Predictions of a model fitted to DFT for known or invented materials

Mg2GaFe10Ni10B6 (space group Fm-3m), (111) surface by ML-RPBE → adsorption energy of OH by RPBE -0.79 eV
tetragonal copper cadmium tin sulfide (space group I-42m, tetragonal), neutral Cd vacancy (V<sub>Cd</sub>), at the Cd-rich extreme by ML-r2SCAN → formation energy 2.03 eV
orthorhombic CaAgAs (space group Pnma, orthorhombic), As vacancy (V<sub>As</sub>) by ML-r2SCAN with HSE06 band edges (remark: further charges may be stable) → transition level above valence band (0/-1) 0.36 eV
hexagonal silicon carbide (space group P6<sub>3</sub>mc, hexagonal), Al on the Si site (Al<sub>Si</sub>) by an ML model of the study of a defect (r2SCAN, against HSE06's band edges) (remark: further charges may be stable) → defect's formation energy in mid-gap, under the growth that favours it 0.67 eV
rhombohedral Cs<sub>2</sub>O(0001)/monoclinic AlGa<sub>3</sub>N<sub>4</sub>(010) [wurtzite (11-20)] by ML-r2SCAN+rVV10 (remark: this method failed a lab check) → work of separation 0.37 J/m²
rhombohedral Y<sub>3</sub>ScO<sub>6</sub> (space group R-3, rhombohedral) by ML-DD-RSH-CAM with spin-orbit coupling → estimated band gap 7.76 eV
GaTe (space group C2/m), (20-1) surface, from the bulk band edges by ML-r2SCAN+rVV10 → ionization potential 4.91 eV
monoclinic PdBi<sub>2</sub> (space group C2/m, monoclinic) by ML-r2SCAN+rVV10, from the Fermi surface → mean plasma frequency 4.92 eV
Ir2Si on c-BN(110) by ML-r2SCAN with HSE06 band edges (remark: this method failed a lab check) → electron barrier 3.09 eV
Si–Se–S glass (17 at.% Si, 25 at.% Se and 58 at.% S) by ML-r2SCAN+D3 (remark: a learned potential made the glass) → estimated gap without tail states 2.30 eV
monoclinic Na<sub>3</sub>Mg<sub>4</sub>CaOF<sub>11</sub> (space group Pm, monoclinic) by ML-r2SCAN → electronic permittivity by r2SCAN 2.05
In–Ag–Te–S glass (9 at.% In, 3 at.% Ag, 8 at.% Te and 80 at.% S) by ML-r2SCAN with HSE06's shift (remark: a learned potential made the glass; this method failed a lab check) → estimated Tauc gap 1.37 eV